Machine-learning estimates, not calculations

* ferroelectric orthorhombic hafnium oxide, (Mn_{Hf}–Oᵢ) defect complex: ML-DFT-HSE06 binding energy (positive if they attract) (Fermi level at mid-gap) 0.24 eV